formula & symmetry & method & incompressibility [GPa] \\
\hline
Ba$_3$Cr$_2$Sb$_3$P & P4/nmm, #129 & ML-r2SCAN+rVV10 & 42 \\
Po3WO6 & R-3 & ML-r2SCAN & 68 \\
TiNbAl$_2$ & I4/mmm, #139 & ML-r2SCAN & 135 \\
CdGaSe2 & R3m & ML-r2SCAN+rVV10 & 41 \\
ScAlO & P4/nmm, #129 & ML-r2SCAN & 103 \\
NaNiPt2 & P4/mmm & ML-LDA & 155 \\
Tl$_4$Ag$_3$AuTi$_2$Te$_8$ & P222, #16 & ML-r2SCAN+rVV10 & 28 \\
K$_4$N$_2$Cl & R$\bar{3}$m, #166 & ML-r2SCAN+rVV10 & 15 \\
Au$_6$AlSi & P3$_1$12, #151 & ML-r2SCAN & 133 \\
GaB$_3$S$_6$ & Pm, #6 & ML-r2SCAN+rVV10 & 50 \\
Ti$_8$N$_5$ & P$\bar{4}$m2, #115 & ML-r2SCAN & 216 \\
Li2Cd2Mo3O12 & Pna21 & ML-r2SCAN+U & 42 \\
MnBiCrO$_5$ & P2$_1$/c, #14 & ML-r2SCAN+U & 92 \\
Ta$_7$Zn$_3$Ga$_5$AgIr & P6$_3$/m, #176 & ML-r2SCAN & 174 \\
KGa3O5 & Pnma & ML-r2SCAN & 86 \\
Co5AlO8 & R-3m & ML-r2SCAN+U & 216 \\